| compound | method | remark | result |
|---|---|---|---|
| a-CrAlBP (atomic ratio Cr:Al:B:P = 48:5:28:19) | ML-r2SCAN meta-GGA | a learned potential made the glass | formation energy E_f 0.0 eV per atom |
| NiZn on amorphous ZrO2 | ML-r2SCAN meta-GGA | a learned potential made the glass | W_sep (unrelaxed) 1.2 J/m² |